Machine-learning estimates, not calculations

Within estimated HSE06, Sr substituting for C beside N on the C site in diamond (remark: shallow levels aren't counted) is found to have a ε(+2/+1) referenced to the valence band edge of 0.14 eV.
Within ML-predicted HSE06, Cl on the O sublattice adjacent to C occupying one Sn site in tetragonal rutile SnO2 (remark: shallow levels aren't counted) is found to have a E(+2/+1) − E_VBM of 0.3 eV.
Ge on B's site next to Si on B's site in cubic BAs (F-43m) was studied in ML-estimated HSE06 (remark: shallow levels aren't counted), where its ε(+1/0) referenced to the valence band edge equals 1.81 eV.
Lithium substituting for aluminum next to tellurium on the oxygen site in sapphire (Al2O3) was studied in surrogate HSE06, where its binding energy (positive if they attract) (Li_Al(0) + Te_O(+2) → Li_Al–Te_O(+2)) equals 4.77 eV.
Within ML-HSE06, a complex of Al substituting for Si and a Sn atom occupying a Si site in 4H-SiC (remark: shallow levels aren't counted) is found to have a 0/-1 level relative to the VBM of 0.23 eV.
A complex of a C atom occupying a N site and F replacing a N atom in cubic BN was studied in ML-estimated HSE06, where its binding energy of the complex formed via C_N(-1) + F_N(+1) → C_N–F_N(0) equals 1.16 eV.
Within ML-predicted HSE06, the interstitial Mn atom, q = 0 in In2O3 (bixbyite) is found to have an activation energy for migration of 0.66 eV.
Sn on Si's site next to a vacancy of O in zircon-type HfSiO4 was studied in ML-HSE06 (remark: shallow levels aren't counted), where its transition level above valence band (+2/0) equals 2.81 eV.